# Neural-network predictions (not simulated directly)

crystal  method  Schottky barrier height for electrons [eV]
B-type pentoxide-type Nb2O5 (110) covered by Al3Sc (111)  ML-r²SCAN+rVV10 with HSE06 band edges  0.42